# ML estimates for real and hypothetical materials (not simulated directly)

Crystal & Symmetry & Method & ρλ figure of merit along the worst transport axis [×10⁻¹⁶ Ω m²] \\
\hline
HfTi2PdRu2Al3 & Amm2 & ML-r²SCAN & 40.6 \\
Ca2LaYSc9In2 & No. 10 & ML-r²SCAN & 78 \\
intermetallic NiIrIn2 & No. 31 & ML-r²SCAN & 24.1 \\
ScTiSe2 (scandium titanium selenide) & No. 123 & ML-r²SCAN & 32.6 \\
intermetallic Nb2WSn & No. 123 & ML-r²SCAN & 19.4 \\
Ga5NiMo8PtAu5 & No. 156 & ML-r²SCAN & 58 \\
intermetallic V13W3 & No. 38 & ML-r²SCAN & 6.8 \\
intermetallic Al3Zn14Cu4Sn & No. 187 & ML-r²SCAN & 15.6 \\
intermetallic La2Mg3Pd2Al & No. 8 & ML-r²SCAN & 40.8 \\
Ta4InCo5B2C & No. 139 & ML-r²SCAN & 41.5 \\
intermetallic Mg2Pd4PtMn & No. 26 & ML-r²SCAN & 24.9 \\
intermetallic Y5Ag & No. 123 & ML-r²SCAN & 73 \\